ML estimates for real and hypothetical materials:

formula & space group & system & method & VBM depth below vacuum [eV] \\
\hline
Tl3AsTeS3 & Pnma & (011) surface & ML-DFT (r2SCAN) & 5.00 \\
orthorhombic CoPN$_{2}$ & Pna2$_{1}$, no. 33 & (100)-oriented surface & ML-DFT (r2SCAN) & 5.08 \\
monoclinic N$_{5}$H$_{4}$ & P2$_{1}$/m, no. 11 & (001)-oriented surface & ML-r2SCAN+rVV10 & 6.01 \\
monoclinic gallium ferrite & Cm, no. 8 & (31$\bar{1}$)-oriented surface & ML-DFT (r2SCAN) & 6.04 \\